{"formula": "orthorhombic La9Al8Co10Ag9", "sg": "#47", "xc": "ML-r2SCAN", "lowest plasmon frequency [eV]": 12}
{"formula": "Sr2NbRhO5", "sg": "P-4m2", "xc": "ML-r2SCAN", "lowest plasmon frequency [eV]": 2}
{"formula": "monoclinic La8NiCu2", "sg": "#12", "xc": "ML-r2SCAN", "lowest plasmon frequency [eV]": 11}
{"formula": "CuNi2In", "sg": "R-3m", "xc": "ML-r2SCAN", "lowest plasmon frequency [eV]": 13}
{"formula": "cubic TiRe4Al", "sg": "#216", "xc": "ML-r2SCAN", "lowest plasmon frequency [eV]": 21}
{"formula": "ZnNb3Se6", "sg": "P6322", "xc": "ML-r2SCAN", "lowest plasmon frequency [eV]": 7}
{"formula": "orthorhombic Na3Sr(O2)4", "sg": "#69", "xc": "ML-r2SCAN", "lowest plasmon frequency [eV]": 1}
{"formula": "tetragonal Sc2TiPt3", "sg": "#123", "xc": "ML-r2SCAN", "lowest plasmon frequency [eV]": 12}
{"formula": "rhombohedral Ag2Zn8Ga", "sg": "#166", "xc": "ML-r2SCAN", "lowest plasmon frequency [eV]": 12}
{"formula": "orthorhombic Sc2ZrNi4Si4", "sg": "#71", "xc": "ML-r2SCAN", "lowest plasmon frequency [eV]": 18}
{"formula": "tetragonal PdCu3Mg4", "sg": "#139", "xc": "ML-r2SCAN", "lowest plasmon frequency [eV]": 12}
{"formula": "La3CoAu10", "sg": "Pmmm", "xc": "ML-r2SCAN", "lowest plasmon frequency [eV]": 11}
{"formula": "rhombohedral Sr3La2", "sg": "#148", "xc": "ML-r2SCAN", "lowest plasmon frequency [eV]": 8}
{"formula": "tetragonal MgTiZn6", "sg": "#123", "xc": "ML-r2SCAN", "lowest plasmon frequency [eV]": 13}
{"formula": "tetragonal LaFe2Bi2", "sg": "#129", "xc": "ML-r2SCAN", "lowest plasmon frequency [eV]": 14}
{"formula": "orthorhombic BaPt2Ga4", "sg": "#71", "xc": "ML-r2SCAN", "lowest plasmon frequency [eV]": 13}
{"formula": "cubic ScBi2Pt", "sg": "#216", "xc": "ML-r2SCAN", "lowest plasmon frequency [eV]": 13}
{"formula": "orthorhombic Mg5Ga2Ni2", "sg": "#64", "xc": "ML-r2SCAN", "lowest plasmon frequency [eV]": 13}
{"formula": "hexagonal Bi3PdSn", "sg": "#194", "xc": "ML-r2SCAN", "lowest plasmon frequency [eV]": 13}
{"formula": "Ta5Si3", "sg": "P63/mcm", "xc": "ML-r2SCAN", "lowest plasmon frequency [eV]": 21}
{"formula": "monoclinic Sc2Cr2C3", "sg": "#12", "xc": "ML-r2SCAN", "lowest plasmon frequency [eV]": 14}
{"formula": "V2Co6Ru9W4Au3", "sg": "P21/m", "xc": "ML-r2SCAN", "lowest plasmon frequency [eV]": 13}
{"formula": "NbZr4N", "sg": "C2/c", "xc": "ML-r2SCAN", "lowest plasmon frequency [eV]": 16}
{"formula": "cubic Ba2Sn3Ga4Al", "sg": "#229", "xc": "ML-r2SCAN", "lowest plasmon frequency [eV]": 12}